Calculated results with some random noise added

With approximate hybrid DFT (HSE06), we obtain for interstitial arsenic (As_i) diffusion in rutile tin(IV) oxide (q=+5) a barrier to migration in the [0 0 1] direction of 1.84 eV.

With approximate hybrid DFT (HSE06), we obtain for the (In_Ga–O_N) defect complex in wurtzite gallium mononitride an Eb (EF at the VBM, positive if bound) of -0.16 eV.

Calculations on the (N_O–Li_i) defect complex in m-hafnium(IV) oxide with approximate hybrid DFT (HSE06) (remark: N_O–Li_i(+5) may not be converged) yield a (+5/+3) thermodynamic transition level above the valence band edge of 0.8 eV.

With approximate hybrid DFT (HSE06), we obtain for N on O's site next to P on Ge's site in α-quartz GeO2 (space group P3121) an Eb ((N_O–P_Ge)• from N_O× + P_Ge•, positive if bound) of -0.12 eV.

Calculations on Li on Zn's site next to Li on Zn's site in InGaZnO4 (space group P2/m) (an ordered alloy) with approximate hybrid DFT (HSE06) yield an Eb ((Li_Zn–Li_Zn)′′ from Li_Zn′ + Li_Zn′, positive if bound) of -0.04 eV.

With approximate hybrid DFT (HSE06), we obtain for the (C_Si–Vac_Ge) defect complex in zinc-blende Si0.5Ge0.5 (an ordered alloy) (remark: C_Si–v_Ge(-1) can rearrange into a lower defect; C_Si(0) can rearrange into a lower defect; v_Ge(-1) can rearrange into a lower defect) an Eb ((C_Si–Vac_Ge)′ from C_Si× + Vac_Ge′, positive if bound) of 0.48 eV.

With approximate hybrid DFT (HSE06), we obtain for the (B_C–Ge_Si) defect complex in 4H-carborundum (space group P6_3mc, #186) an Eb (EF at the CBM, positive if bound) of 0.56 eV.

Calculations on the (La_Zr–Vac_O) defect complex in ordered Hf0.5Zr0.5O2 (space group Pc, #7) (an ordered alloy) with approximate hybrid DFT (HSE06) yield an Eb (neutral defects, positive if bound) of 4.7 eV.

Calculations on interstitial germanium (Ge_i) diffusion in hexagonal lanthanum sesquioxide (q=0) with approximate hybrid DFT (HSE06) (remark: The lowest form's or the saddle's largest moves, in the smaller cell and then in HSE06, add up to over 0.8 Å, so HSE06's value is less sure) yield a migration energy for two-dimensional diffusion in the (0 0 1) plane of 0.7 eV.

With approximate hybrid DFT (HSE06), we obtain for the (Ga_Ti–Ga_Ti) defect complex in rutile titanium(IV) oxide (space group P4_2/mnm, #136) (remark: sensitive to the host's soft mode; Ga_Ti–Ga_Ti can rearrange into a lower defect) an Eb ((Ga_Ti–Ga_Ti)× from Ga_Ti× + Ga_Ti×, positive if bound) of 0.3 eV.

Calculations on interstitial tin (Sn_i) diffusion in zinc-blende gallium monophosphide (q=+2) with approximate DFT (r2SCAN) yield a migration energy (Em) for three-dimensional transport of 0.81 eV.

With approximate hybrid DFT (HSE06), we obtain for the (C_O–Ga_i) defect complex in beta-gallium sesquioxide (remark: C_O–Ga_i(+7) may not be converged) an Eb ((C_O–Ga_i)••••••• from C_O•••• + Ga_i•••, positive if bound) of -2.6 eV.

With approximate DFT (r2SCAN), we obtain for interstitial ruthenium (Ru_i) diffusion in bulk 2H-moly disulfide (q=0) (remark: At the highest saddle the closed shell isn't the lowest electronic state; If the spin changes on the way, to 2 unpaired electrons, the barrier in r2SCAN could be as low as 0.87 eV; If the spin changes on the way, to 2 unpaired electrons, the barrier in HSE06 could be as low as 0.78 eV) a migration energy for two-dimensional diffusion in the (0 0 1) plane of 1.46 eV.

With approximate hybrid DFT (HSE06), we obtain for the (C_Si–Zr_Si) defect complex in low quartz (silicon(IV) oxide) an Eb (neutral defects, positive if bound) of 0.22 eV.

Calculations on the (Ga_Al–O_N) defect complex in wurtzite aluminium nitride (space group P6_3mc, #186) with approximate hybrid DFT (HSE06) yield an Eb (neutral defects, positive if bound) of 0.75 eV.

With approximate hybrid DFT (HSE06), we obtain for Be on Al's site next to Te on As's site in zinc-blende AlAs (space group F-43m) an Eb ((Be_Al–Te_As)× from Be_Al′ + Te_As•, positive if bound) of 0.75 eV.